Properties predicted by machine learning for possibly hypothetical materials (not simulated directly)

formula & symmetry & system & theory & remark & result \\
\hline
hexagonal La5Zr9Al3As3Ir & P-6m2 & - & ML-DFT (PBEsol) & - & bulk modulus 87 GPa \\
triclinic Rb3Np2CdFeSO13 & P-1 & (001) face & ML-r2SCAN meta-GGA & - & ionization energy 4.04 eV \\
non-crystalline Si–Ta–Ti–O (26.4 at.% Si, 4.2 at.% Ta, 2 at.% Ti and 67.4 at.% O) & - & - & ML-r2SCAN meta-GGA & a learned potential made the glass & estimated gap with tail states 4.05 eV \\
Ag2ZnSiS4 (010) (Pc)/CsPbCl3 (100) (Pm-3m) & - & - & ML-r²SCAN+rVV10 & this method failed a lab check & work of separation 0.40 J/m² \\